A fitted model's guesses for possibly hypothetical materials (not simulated directly).

Crystal; Space group; Case; Functional; Remark; Result
In15AlV16O64; I-4m2, no. 119; -; ML-HSE06; -; estimated VBM–CBM gap 4.44 eV
CrB on AlGaSb2(001); -; -; ML-r2SCAN with HSE06 band edges; this method failed a lab check; barrier height ΦBn 0.48 eV
Na2CsSbBr6; R3, no. 146; -; ML-HSE06; -; estimated VBM–CBM gap 3.90 eV
lanthanum bismuth oxide glass (Bi/(La+Bi) = 0.4); -; -; ML-r2SCAN+rVV10; a learned potential made the glass; Young's modulus 56 GPa
In (101)/TeO2 (101) interface; -; -; ML-r2SCAN+rVV10 with HSE06 band edges; -; barrier height ΦBn 1.38 eV
Ca4Mg2Zn3; C2/m, no. 12; (001) slab; ML-r2SCAN; -; surface energy per unit area 0.59 J/m²
LuSi on H-terminated diamond(110); -; -; ML-r2SCAN; -; specific interface energy γi 0.57 J/m²
Ca5V5Ga3PdRh6; I4/mcm, no. 140; (001) slab; ML-r2SCAN; -; vacuum work function 2.83 eV
elemental antimony (Sb); R-3m, no. 166; isolated Sn solute atom; ML-r2SCAN+rVV10; -; solution energy referenced to the solute's elemental chemical potential 0.05 eV
Bi3AsS6; Pbca; -; ML-r2SCAN+rVV10; -; average electron effective mass 0.38 m₀
amorphous Si79B21 oxynitride with 69% N; -; -; ML-r2SCAN with HSE06's shift; "a learned potential made the glass; this method failed a lab check"; estimated Tauc gap 4.71 eV
MnCoPtSn; Pmmn, no. 59; (001) slab; ML-r2SCAN; -; surface energy per unit area 1.20 J/m²
C7H11NTe5; P-1, no. 2; -; ML-r2SCAN+rVV10; -; estimated VBM–CBM gap 0.84 eV
beryllium monoxide (BeO); P6_3mc, no. 186; scandium on the beryllium site; ML-r2SCAN; further charges may be stable; charge-state transition level (0/-1) referenced to the VBM 7.90 eV
amorphous Sb30In7Se39Te24; -; -; ML-r2SCAN with HSE06's shift; "a learned potential made the glass; this method failed a lab check"; estimated Tauc gap 1.01 eV
carbon (C); Fd-3m, no. 227; copper in an interstitial position; ML-r2SCAN; further charges may be stable; charge-state transition level (0/-1) referenced to the VBM 4.24 eV
Mg5Ta4O15; P3; -; ML-r2SCAN+rVV10; -; incompressibility 171 GPa
amorphous Al2O3/V3Nb interface, with 4.5 O/nm² at the interface; -; -; ML-r2SCAN; a learned potential made the glass; unrelaxed W_sep 2.40 J/m²
KBeCd3B5O12; P-1; -; ML-r2SCAN; -; high-frequency dielectric constant ε∞ 2.95
Cd2In6Si2AsP9; C2, no. 5; temperature: 300; ML-r2SCAN+rVV10; -; directionally averaged lattice thermal conductivity κl at room temperature for a monoisotopic composition (Peierls–Boltzmann equation, r2SCAN) 14.3 W/(m K)
TlIF2; R-3m, no. 166; (01-18) slab; ML-r2SCAN; -; valence band maximum below the vacuum level 6.17 eV
Nb10InCu7C7O44; C2/c, no. 15; -; ML-r2SCAN; -; ε∞ (r2SCAN) 5.98
LuGG (Lu3Ga5O12); Ia-3d, no. 230; -; ML-r2SCAN; -; orientation-averaged linear expansion coefficient α(300 K) 7.4 ×10⁻⁶ K⁻¹
CaCd5Se4O2; C2/m; -; ML-r2SCAN; without LO-TO splitting; ω_max(Γ) 507 1/cm